orthorhombic HfAl2Ni2C (Cmcm, orthorhombic) by ML-PBEsol -> shear modulus 92 GPa